Surrogate-model predictions

1. cubic BAs, B-site Si neighboring B-site Ta: estimated HSE06 binding energy of the complex (positive means attraction) for (Si_{B}–Ta_{B})^{3+} formed from Si_{B}^{1+} + Ta_{B}^{2+} -0.78 eV
2. monoclinic ZrO2 (space group P21/c), Ba on Zr's site next to Ta on Zr's site: ML-HSE06 binding energy of the complex (positive means attraction) for neutral pair from neutral constituents 3.25 eV
3. zinc-blende ZnS (space group F-43m), Ge on Zn's site next to Sc on Zn's site: surrogate HSE06 binding energy of the complex (positive means attraction) for (Ge_{Zn}–Sc_{Zn})^{3+} formed from Ge_{Zn}^{2+} + Sc_{Zn}^{1+} -0.7 eV
4. h-BN, B-site Mg neighboring a vacancy on the N sublattice: ML-HSE06 binding energy of the complex (positive means attraction) for neutral pair from neutral constituents 6 eV
5. AlN, Al-site Mg neighboring Al-site Mn: ML-predicted HSE06 binding energy of the complex (positive means attraction) for (Mg_{Al}–Mn_{Al})^{0} formed from Mg_{Al}^{1-} + Mn_{Al}^{1+} 0.68 eV
6. monoclinic HfO2, Hf-site Nb neighboring interstitial Li: estimated HSE06 binding energy of the complex (positive means attraction) for Fermi level at the host's own trapped hole's level -0.09 eV
7. monoclinic Ga2O3, Ga-site Be neighboring interstitial Fe: ML-estimated HSE06 binding energy of the complex (positive means attraction) for Fermi level at the host's own trapped hole's level 0.63 eV
8. α-Al2O3 (space group R-3c), Cl on O's site next to I on O's site: surrogate HSE06 binding energy of the complex (positive means attraction) for neutral pair from neutral constituents 2.19 eV
9. ZrHfO4 (space group Pc, monoclinic), Zr-site Ga neighboring interstitial F, ordered alloy structure: estimated HSE06 binding energy of the complex (positive means attraction) for (Ga_{Zr}–F_{i})^{4-} formed from Ga_{Zr}^{3-} + F_{i}^{1-} 0.2 eV
10. tetragonal rutile SnO2, O-site Se neighboring Sn-site Zr: ML-HSE06 binding energy of the complex (positive means attraction) for p-type limit, E_F = E_v 0.65 eV
11. 2H-WS2 (space group P63/mmc, hexagonal), W-site Ag neighboring W-site Hf: surrogate HSE06 binding energy of the complex (positive means attraction) for p-type limit, E_F = E_v 0.58 eV
12. 4H-SiC, Si-site P neighboring Si-site Sn: ML-estimated HSE06 binding energy of the complex (positive means attraction) for E_F = E_v + E_g/2 0.03 eV
13. Si, substitutional C neighboring a Si interstitial: ML-predicted HSE06 binding energy of the complex (positive means attraction) for (C_{Si}–Si_{i})^{1-} formed from C_{Si}^{0} + Si_{i}^{1-} 1.48 eV
14. GaN, Ga-site Mn neighboring Ga-site Ta: ML-HSE06 binding energy of the complex (positive means attraction) for (Mn_{Ga}–Ta_{Ga})^{1+} formed from Mn_{Ga}^{1-} + Ta_{Ga}^{2+} 1.19 eV
15. ZnO, Zn-site In neighboring Zn-site Sc: estimated HSE06 binding energy of the complex (positive means attraction) for neutral pair from neutral constituents -0.45 eV
16. sinoite (Si2N2O), Si-site Ag neighboring Si-site B: ML-HSE06 binding energy of the complex (positive means attraction) for (Ag_{Si}–B_{Si})^{3-} formed from Ag_{Si}^{2-} + B_{Si}^{1-} -0.52 eV
17. GaP, Ga-site Sb neighboring interstitial Fe: estimated HSE06 binding energy of the complex (positive means attraction) for (Sb_{Ga}–Fe_{i})^{2+} formed from Sb_{Ga}^{2+} + Fe_{i}^{0} 0.05 eV
18. ZnSe, Zn-site Ag neighboring a vacancy on the Se sublattice: ML-estimated HSE06 binding energy of the complex (positive means attraction) for neutral pair from neutral constituents 1.56 eV
19. Cu2O (space group Pn-3m, cubic), O-site Br neighboring Cu-site Sc: surrogate HSE06 binding energy of the complex (positive means attraction) for neutral pair from neutral constituents 1.37 eV
20. ZrSiO4 (space group I41/amd), W on Zr's site next to interstitial N: surrogate HSE06 binding energy of the complex (positive means attraction) for (W_{Zr}–N_{i})^{1-} formed from W_{Zr}^{0} + N_{i}^{1-} 1.21 eV
21. zincblende SiGe (space group F-43m, cubic), Ge-site N neighboring Ge-site Sn, ordered alloy structure: surrogate HSE06 binding energy of the complex (positive means attraction) for (N_{Ge}–Sn_{Ge})^{0} formed from N_{Ge}^{0} + Sn_{Ge}^{0} 0.23 eV
22. AlAs, Al-site Fe neighboring Al-site K: ML-predicted HSE06 binding energy of the complex (positive means attraction) for neutral pair from neutral constituents 0.4 eV
23. bixbyite In2O3 (space group Ia-3, cubic), In-site Ba neighboring O-site N: ML-predicted HSE06 binding energy of the complex (positive means attraction) for (Ba_{In}–N_{O})^{1+} formed from Ba_{In}^{1-} + N_{O}^{2+} 1.43 eV
24. ceria (CeO2) (space group Fm-3m, cubic), Ce-site Sb neighboring Ce-site Sn: ML-estimated HSE06 binding energy of the complex (positive means attraction) for (Sb_{Ce}–Sn_{Ce})^{1-} formed from Sb_{Ce}^{1-} + Sn_{Ce}^{0} 0.18 eV